# Machine-learning estimates for known or invented materials

formula, theory, Schottky barrier to the conduction band [eV]
ScN(001) covered by Ag(001), ML-r²SCAN+rVV10 with HSE06 band edges, -0.10
KMgF3(110) covered by Ce(001), ML-r²SCAN+rVV10 with HSE06 band edges, 2.17
Pt(111) on CaO(110) (rock salt structure), ML-r²SCAN+rVV10 with HSE06 band edges, 2.77
baddeleyite-structured ZrO2(−111) covered by Bi(0001), ML-r²SCAN+rVV10 with HSE06 band edges, 1.51
BaWO4(101) covered by K(110), ML-r²SCAN+rVV10 with HSE06 band edges, 0.92
MgWO4(−111) covered by Zn(0001), ML-r²SCAN+rVV10 with HSE06 band edges, 0.47
baddeleyite-structured HfO2(−111) covered by CuPd(110), ML-r²SCAN+rVV10 with HSE06 band edges, 2.32
Ti-ended PbTiO3(100) covered by Mg(0001), ML-r²SCAN+rVV10 with HSE06 band edges, 0.28
α-cristobalite-structured SiO2(111) covered by Pt(001), ML-r²SCAN+rVV10 with HSE06 band edges, 5.37
BaF2(110) covered by V(110), ML-r²SCAN+rVV10 with HSE06 band edges, 2.16
KBr(110) covered by Nb(110), ML-r²SCAN+rVV10 with HSE06 band edges, 1.28
AlN(11−20) covered by Ag(111), ML-r²SCAN+rVV10 with HSE06 band edges, 3.01
TeO2(101) covered by Rh(001), ML-r²SCAN+rVV10 with HSE06 band edges, 2.00
BaWO4(101) covered by Pt3Sn(111), ML-r²SCAN+rVV10 with HSE06 band edges, 3.13
CaWO4(001) covered by Co(0001), ML-r²SCAN+rVV10 with HSE06 band edges, 1.36
CuPd(110) on InTaO4(−111) (wolframite structure), ML-r²SCAN+rVV10 with HSE06 band edges, 2.33
Na2O(111) covered by K(110), ML-r²SCAN+rVV10 with HSE06 band edges, 1.03
Li3PO4(010) covered by Pb(001), ML-r²SCAN+rVV10 with HSE06 band edges, 4.47
Fe(110) on Ta3N5(011) (pseudobrookite structure), ML-r²SCAN+rVV10 with HSE06 band edges, 0.18
Sr-ended SrSnO3(010) covered by TiAl(101), ML-r²SCAN+rVV10 with HSE06 band edges, -0.21
MoO3(100) covered by Ru(0001), ML-r²SCAN+rVV10 with HSE06 band edges, 0.40
LaAlO3(10−14) covered by Tl(0001), ML-r²SCAN+rVV10 with HSE06 band edges, 1.26
corundum-structured Al2O3(11−20) covered by CuZn(110), ML-r²SCAN+rVV10 with HSE06 band edges, 3.24
BaF2(111) covered by Ca(001), ML-r²SCAN+rVV10 with HSE06 band edges, 1.24
MgTiO3(0001) covered by Ir(111), ML-r²SCAN+rVV10 with HSE06 band edges, 3.01
Nb2O5(100) covered by Ir(001), ML-r²SCAN+rVV10 with HSE06 band edges, 0.94
CuZn(110) on LiNbO3(11−20) (lithium niobate structure), ML-r²SCAN+rVV10 with HSE06 band edges, 0.75
Sr-ended SrHfO3(101) covered by Ce(111), ML-r²SCAN+rVV10 with HSE06 band edges, 1.32
InTaO4(010) covered by Ni(111), ML-r²SCAN+rVV10 with HSE06 band edges, 1.87
ZnO(11−20) covered by CuAu(101), ML-r²SCAN+rVV10 with HSE06 band edges, 0.38
Cr(110) on LaScO3(001) (orthorhombic perovskite structure), ML-r²SCAN+rVV10 with HSE06 band edges, 1.44
SnO2(110) covered by Li(110), ML-r²SCAN+rVV10 with HSE06 band edges, -0.63